## BeNi2TeRh2O11 (space group R3m, No. 160)
ML-r²SCAN+U results
shear modulus: 80 GPa

## Sn3Co9Y6B2C3 (space group I-4m2, No. 119)
ML-DFT (r2SCAN) results
shear modulus: 64 GPa

## AlCuBaGe2 (space group I-4m2, No. 119)
ML-DFT (r2SCAN) results
shear modulus: 39.4 GPa

## Na2MgHfTe4 (space group P2/m)
ML-r²SCAN+rVV10 results
shear modulus: 22.3 GPa

## UNiAl (space group P1)
ML-DFT (r2SCAN) results
shear modulus: 51 GPa

## Al3Zn4MnBa2 (space group P-4m2, No. 115)
ML-DFT (r2SCAN) results
shear modulus: 27.7 GPa

## Cs16K7CuRh8Cl48 (space group P212121)
ML-DFT (PBEsol) results
shear modulus: 6.3 GPa

## BiCu3SmBa3O10 (space group Pm, No. 6)
ML-DFT (r2SCAN) results
shear modulus: 54 GPa

## Mn2ZrB4 (space group Immm, No. 71)
ML-DFT (r2SCAN) results
shear modulus: 203 GPa

## U3Si3Ni2Ir (space group Pnma, No. 62)
ML-r²SCAN+rVV10 results
shear modulus: 69 GPa

## Pt15Pd15Mg8Y2 (space group R-3m, No. 166)
ML-DFT (r2SCAN) results
shear modulus: 58 GPa

## ZrB (space group Cmcm, No. 63)
ML-DFT (PBEsol) results
shear modulus: 137 GPa